Rough figures, taken from calculations and perturbed at random.

For the Mg<sub>B</sub>-Mg<sub>B</sub> complex in hexagonal BN (remark: Mg_B–Mg_B can rearrange into a lower defect), we find the approximate HSE06 pairing energy (neutral pair from neutral constituents, energy cost of separating the pair) to be about 2.75 eV.
For the Te-on-N substitutional defect at the interface of Al<sub>0.25</sub>Ga<sub>0.75</sub>N on (0001)-oriented GaN (2.85×10¹⁴ per cm²), the segregation energy from bulk GaN expected from approximate HSE06 is about 0.00 eV.
With the approximate r2SCAN functional, the ΔG<sub>seg</sub> at grain boundaries for W in Ni at 700 K works out to -0.20 eV.
The approximate r2SCAN number for the energy of the lowest-lying structure found with net charge 0 and pair distance 4.84 Å, referenced to the closest pair of Be on Ga's site next to Te on As's site in CuAu-I ordered InGaAs2 (P-4m2, an ordered alloy) is 0.4 eV.
The short answer is that the approximate HSE06 metastable trap depth E<sub>c</sub> − E<sub>t</sub> (−/2−) for the S<sub>O</sub>-Si<sub>Hf</sub> complex in monoclinic HfO<sub>2</sub> (remark: some electrons of S_O–Si_Hf(-2) may be the host's own; a level of S_O–Si_Hf may be missing) is 0.5 eV.
Q: What is the approximate r2SCAN 2D migration barrier in the (0 0 1) plane for chlorine diffusing interstitially in tetragonal InGaAs<sub>2</sub> (No. 115, ordered zinc-blende, -1 charge state) (remark: The lowest form's or the saddle's largest moves, in the smaller cell and then in HSE06, add up to over 0.8 Å, so HSE06's value is less sure)? A: about 0.56 eV.
